- La3Si5 [P-62c]: ML-r²SCAN rigidity modulus 52 GPa
- Cu3Pt2 [R-3, No. 148]: ML-r²SCAN rigidity modulus 61 GPa
- Au3RhSb2 [P21/c, No. 14]: ML-r2SCAN+rVV10 rigidity modulus 27 GPa
- B6H6LiNO4 [P21/c]: ML-r2SCAN+rVV10 rigidity modulus 9 GPa
- Ga2CuIrLa [P4/nmm, No. 129]: ML-r²SCAN rigidity modulus 35 GPa
- Mg3Zr3Sb4 [I-43d, No. 220]: ML-GGA-PBEsol rigidity modulus 34 GPa
- In2PtPd [P-3m1, No. 164]: ML-r²SCAN rigidity modulus 33 GPa
- ErOSi [P-43m, No. 215]: ML-r²SCAN rigidity modulus 57 GPa